V-Al-Fe compound VAl2Fe (space group Pmc21) | ML-r2SCAN | spin polarization P at the Fermi energy: 1 %
yttrium iridium selenide (Y6IrSe4) (space group Cmcm) | ML-r2SCAN | net spin moment: 0.001 μB per atom
Ag3SiMg4 (space group Cc) | ML-r2SCAN | imaginary part of the dielectric constant due to interband transitions at 3 eV: 11.9
Ga2YN3 (space group Imm2), Se on N's site, in the growth that favours it most | ML-r2SCAN with HSE06 band edges (remark: further charges may be stable) | E_f(q = 0, EF = E_VBM): 2.77 eV
Zn3PI2Br (space group Pm) | ML-r2SCAN+rVV10 shifted to the HSE06 gap | long-wavelength refractive index: 2.26
lanthanum vanadium arsenide (LaVAs) (space group R-3m) | ML-r2SCAN | vib. free energy (1000 K): -405 meV/atom
Ag-Sn-Bi compound Ag2SnBi (space group Pmmn) | ML-r2SCAN | average sound velocity: 1.57 km/s
GdHoTa3NbO12 (space group R3), at 300 K | ML-r2SCAN | median phonon mean free path for heat conduction: 32.9 nm
Zn2AuIr2MgLa3 (space group Amm2) | ML-r2SCAN | volume: 22.1 Å³ per atom
C9H12N2Se3S (space group P-1) | ML-r2SCAN + SOC | bandgap (r2SCAN, SOC included): 2.14 eV
KTa7Sc2C9 (space group P4/mmm) | ML-r2SCAN | atomisation energy per atom: 7.55 eV atom⁻¹
Ti-Ir-Cu compound Ti6IrCu (space group Pm-3) | ML-r2SCAN | magnetisation μ0M: 0.128 T
Rh-Pt compound Rh2Pt3 (space group I4/mmm) | ML-r2SCAN | imaginary part of the dielectric constant due to interband transitions at 2 eV: 25.0
Ru4Os6Se5O30 (space group P321) | ML-r2SCAN | lateral contraction ratio ν: 0.243
francium lithium molybdenum chloride (FrLiMoCl6) (space group C2) | ML-r2SCAN+U+rVV10 | energy separation to the next conduction band of the same spin: 1.74 eV
ordered In0.125Ga0.875As (space group F-43m), Mg at the In position | ML-DD-RSH-CAM (remark: further charges may be stable) | Ec − ε(0/-): 1.07 eV
ordered BaSe0.2S0.8 (space group C2/m) | ML-r2SCAN + SOC | linear spin-splitting coefficient of the conduction band: 0.0000 eV Å
scandium indium oxide (Sc3InO) (space group Cmcm) | ML-r2SCAN | average sound velocity: 4.05 km/s
Mg2MoO7S (space group P63mc) | ML-r2SCAN shifted to the HSE06 gap | direct contribution to the absorption coefficient at 589 nm: 0.0 per μm
Ba2Sr16Sb9P3 (space group R3) | ML-r2SCAN+rVV10 | electron mass m* in the basal (ab) plane: 1.11 m₀
Sc-W-Ni compound Sc2WNi9 (space group P4/mmm) | ML-r2SCAN | minimum plasma frequency: 1.65 eV
lithium telluride (LiTe) (space group R-3m) | ML-r2SCAN | net spin moment: 0.000 μB per atom
Te12H12O7 (space group P-1) | ML-r2SCAN+rVV10 shifted to the HSE06 gap | direct absorption onset at α = 1 μm⁻¹: 1.64 eV
Mn3CrAs6O24 (space group R3) | ML-r2SCAN+U | ρ: 4.02 g/cm^3
Sc8HfTeS3 (space group Cmcm) | ML-r2SCAN | estimated Eg (with SOC): 0.00 eV
AuAgSrGeSe4 (space group C2) | ML-r2SCAN+rVV10 and r2SCAN | highest electromechanical coupling k² in the thickness-shear mode: 10.7 %
Ag2Nb4O11 (space group R3c) | ML-r2SCAN shifted to the HSE06 gap | direct contribution to the absorption coefficient at 589 nm: 0.0 per μm
MgLa4Si3O13 (space group P63) | ML-r2SCAN | vib. free energy (298 K): 48 meV/atom
lithium platinum boride (LiPt3B2) (space group P6/mmm) | ML-r2SCAN | light transmittance τv of a 10 nm layer: 29.1 %
BaVF7 (space group P21/m) | ML-r2SCAN | valence band DOS mass: 10.8 m₀
BaB4N5H (space group Pnma) | ML-r2SCAN | ρ: 3.27 g/cm^3
Au-Bi compound Au2Bi (space group I4/mmm) | ML-r2SCAN | minimum plasma frequency: 6.40 eV